compound, symmetry, method, formation energy from the elements [eV per atom]
tetragonal Ba₂HBr₂F, P-4m2, ML-r2SCAN+rVV10, -2.59